| crystal | space group | method | result |
|---|---|---|---|
| rhombohedral Be5Re2B5 | R-3 | ML-r²SCAN | absorption cross section per particle volume (C_abs/V) for a small sphere immersed in water, 700 to 1350 nm 5.51 μm²/μm³ |
| monoclinic NaZnP3O9 | Pm | ML-r²SCAN shifted to the HSE06 gap | photon energy hν at the 10 per micron onset of direct absorption 8.71 eV |